Formula	Symmetry	Functional	Valence-band hole effective mass [m0]
C10H8Er2N4O14S	C2/c	ML-r2SCAN+rVV10	8.6
NaThF5	P21/c	ML-r²SCAN	7.8
C10H7N3O	P-1	ML-r2SCAN+rVV10	6.1
ZnVO2	Fd-3m	ML-r2SCAN+U	6.6